crystal & space group & case & functional & remark & result \\
\hline
Mn$_9$Fe$_4$BRh$_3$O$_{18}$ & P$\bar{1}$ & - & ML-r²SCAN+U & - & hole mass 8.7 m₀ \\
BaSrCu2Sn4 & Amm2 & - & ML-DFT (r2SCAN) & - & compression modulus 51.9 GPa \\
Y2(CO3)3 & I213 & N on O's site & ML-r²SCAN with HSE06 band edges & further charges may be stable & (1−/0) acceptor level above the valence band 3.17 eV \\
TaNb$_2$N$_4$ & P4/mmm & - & ML-DFT (r2SCAN) & - & heat of formation -1.14 eV/atom \\
TiSi$_2$O$_6$(102) slab & P4$_3$2$_1$2 & from the bulk band edges & ML-hybrid DFT (HSE06) & - & ionization potential (IP) 9.23 eV \\
TiSe$_2$ & Pbcn & vanadium dopant on a titanium site & ML-hybrid DFT (HSE06) & further charges may be stable & (0/1+) donor level above the valence band 0.01 eV \\
rhombohedral InF$_3$ (01$\bar{1}$2)/orthorhombic Pb$_3$O$_4$ (110) heterojunction & - & - & ML-r²SCAN+rVV10 with HSE06 band edges & - & valence-band offset (InF$_3$ minus Pb$_3$O$_4$) -4.50 eV \\
amorphous barium zirconium oxynitride (Ba$_{0.57}$Zr$_{0.43}$O$_{1.131}$N$_{0.2}$) & - & - & ML-DFT (r2SCAN) & a learned potential made the glass & ε$_s$ 17.6 \\
Nb4N5 on BeTe(001) & - & - & ML-DFT (r2SCAN) & - & interfacial energy γ 0.98 J/m2 \\
Ca$_2$Zn$_3$(010) slab & Fdd2 & - & ML-DFT (r2SCAN) & - & work function 2.99 eV \\
Cr$_5$As$_4$P$_8$W$_{10}$ & I4/m & - & ML-DFT (r2SCAN) & - & predicted energy gap 0.00 eV \\
MgTaVIr$_3$Sb$_3$ & Cm & - & ML-DFT (r2SCAN) & - & modulus of rigidity 69 GPa \\
crystalline Mo$_3$Ta gate electrode on a-Al$_2$O$_3$, with 7 interfacial O atoms per nm² & - & - & ML-DFT (r2SCAN) & a learned potential made the glass; this method failed a lab check & effective work function (EWF) 4.75 eV \\
NaBaCoTeO6 & Cc & (001) surface & ML-DFT (r2SCAN) & - & ionization potential (IP) 4.42 eV \\
GaSbSe$_3$ & R3m & - & ML-DFT (r2SCAN) & - & clamped-ion permittivity ε$_∞$ computed with the r2SCAN functional 12.9 \\
NaCo3Ge4(0001) slab & R-3m & - & ML-DFT (r2SCAN) & - & γ$_{surf}$ 0.45 J/m2 \\
Sr$_3$LiCu$_2$ & Cmcm & - & ML-DFT (PBEsol) & - & compression modulus 21.1 GPa \\
BaTcO$_3$ & Pnma & - & ML-hybrid DFT (HSE06) & - & high-frequency dielectric constant ε$_∞$ 5.81 \\
ScPd3 on GaAs(001) & - & - & ML-r²SCAN with HSE06 band edges & this method failed a lab check & Φ$_{Bn}$ 0.51 eV \\
SrMo$_4$O$_8$(100) slab & P$\bar{1}$ & - & ML-DFT (r2SCAN) & - & ionization potential (IP) 3.12 eV \\
cubic GaN (110)/zircon-type TaBO$_4$ (100) heterojunction & - & - & ML-r²SCAN+rVV10 with HSE06 band edges & - & valence-band offset (GaN minus TaBO$_4$) 1.74 eV \\
trigonal BaZnO$_2$ (01$\bar{1}$2)/tetragonal PbTiO$_3$ (100) heterojunction & - & - & ML-r²SCAN+rVV10 with HSE06 band edges & - & valence-band offset (BaZnO$_2$ minus PbTiO$_3$) -0.46 eV \\
bilayer NiI2 & - & - & ML-r²SCAN+rVV10 & this method failed a lab check & work of separation W$_{sep}$ 0.228 J/m2 \\
BeSiN$_2$ & Pna2$_1$ & H$_{\mathrm{i}}$ & an ML model of the study of a defect (r²SCAN, against HSE06's band edges) & further charges may be stable & defect formation enthalpy at mid-gap E$_F$ under the growth conditions most favourable to the defect 2.81 eV \\